# Output of a DFT surrogate for real and hypothetical materials

With ML-HSE06, we obtain for Zn2InCo2Sb2O12 in P2_1, #4 a maximum local moment m_max of 1.73 μB.